These calculated values have been blurred a little, so none is exact.

Result for Ga_Al–Ti_Al in corundum (Al2O3), approximate hybrid DFT (HSE06) level, binding energy (neutral defects, isolated defects minus complex): 0.0 eV.
Within approximate hybrid DFT (HSE06), the binding energy (neutral defects, isolated defects minus complex) for Be_Ga–In_Ga in β-Ga2O3 comes to about -0.20 eV.
For a system consisting of Si_Hf–O_i in polar orthorhombic HfO2 (Pca21, No. 29), the approximate hybrid DFT (HSE06) binding energy (neutral defects, isolated defects minus complex) is about 1.4 eV.
The table lists the approximate hybrid DFT (HSE06) binding energy (neutral defects, isolated defects minus complex) for F_O–Sr_Hf in baddeleyite-type HfO2 (remark: the host may rearrange around Sr_Hf(0)) as 5.07 eV.
Modelling Ga_Hf–V_O in ZrHfO4 (Pc, No. 7, an ordered alloy) with approximate hybrid DFT (HSE06), one finds that the binding energy (neutral defects, isolated defects minus complex) is 3.72 eV.
Here the binding energy (neutral defects, isolated defects minus complex) for V_B–V_N in zinc-blende BN (remark: v_N can rearrange into a lower defect) is given by approximate hybrid DFT (HSE06) as 5.38 eV.
